Q: What does ML-r2SCAN+rVV10 give for La(111) on LiTaO3(10−10) (lithium niobate structure) (remark: this method failed a lab check)?
A: The W_adh (upper limit 2 × metal surface energy) is 1.58 J m-2.

Q: What does ML-r2SCAN+rVV10 with HSE06 band edges give for orthorhombic SrGd2O4 (001) on top of cubic C (100) (remark: 4f levels left out)?
A: The conduction-band offset (SrGd2O4 minus C) is -2.02 eV.

Q: What does ML-r2SCAN with spin–orbit coupling give for Al2 Ba1 F9 K1 (C222_1)?
A: The magnitude of the conduction-band spin splitting is 0.0 meV.

Task: estimate the ML-r2SCAN result for AcGeBO5 (P3121).
Answer: highest LO frequency of the IR-active modes 1078 1/cm

Q: What does ML-r2SCAN+U shifted to the HSE06 gap give for AgFe(SO4)2 (C2/m)?
A: The absorption coefficient at 589 nm from direct transitions is 0.0 per μm.

Task: estimate the ML-r2SCAN result for Al1 Cu1 La2 (Fm-3m).
Answer: −Re(ε)/Im(ε) at a wavelength of 633 nm 0.07

Q: What does ML-HSE06 give for Rb3WH7 (Fmm2)?
A: The predicted band-gap energy (incl. SOC) is 2.75 eV.

Task: estimate the ML-r2SCAN result for Ti10SbBi6 (P-31m).
Answer: formation energy E_f calculated with spin–orbit coupling (SOC) -0.23 eV/atom

Q: What does ML-r2SCAN+rVV10 shifted to the HSE06 gap give for O6 Sc2 W1 (P2)?
A: The direct-transition absorption onset at α = 1 × 10⁴ cm⁻¹ is 4.74 eV.

Q: What does ML-r2SCAN give for Ba16 Ge1 Hf7 O32 (P4/mmm)?
A: The net magnetization is 0.000 Bohr magnetons per atom.

Task: estimate the ML-r2SCAN result for Au4 Ga3 Ge6 Sc3 V24 (Pmmm).
Answer: ρλ along the worst axis 52 ×10⁻¹⁶ Ω m²

Task: estimate the ML-r2SCAN+rVV10 result for C8H9NO4S (P-1).
Answer: DOS effective mass m*_DOS (holes) 8.0 mₑ